Machine-learning estimates for known or invented materials:

ML-r²SCAN predicts that the (001) facet of ZnAl(HPO4)(PO4)·2H2O (space group P21, No. 4) has an IP of 7.91 eV.
ML-r²SCAN gives the (321) facet of Bi4Au3Sm3 (space group I-43d, No. 220) (remark: 4f levels left out) an IP of 4.30 eV.
ML-r²SCAN+rVV10 predicts that the (105) facet of MgK2Te4 (space group I-42d, No. 122) has an IP of 4.27 eV.
ML-r²SCAN+rVV10 predicts that the (11-22) facet of GaSiSe3 (space group P-31m, No. 162) has an IP of 5.85 eV.
ML-r²SCAN predicts that the (001) facet of AgVTaLaO7 (space group I-4m2, No. 119) has an IP of 6.52 eV.
ML-r²SCAN gives the (110) facet of Li8Re2Sb2RuO16 (space group P42/mnm, No. 136) an IP of 4.09 eV.
ML-r²SCAN predicts that the (30-32) surface of NaSrAs (space group P-62m) has an IP of 2.98 eV.
ML-r²SCAN+rVV10 predicts that the (010) facet of ZnNa2GeS4 (space group Pc, No. 7) has an IP of 5.88 eV.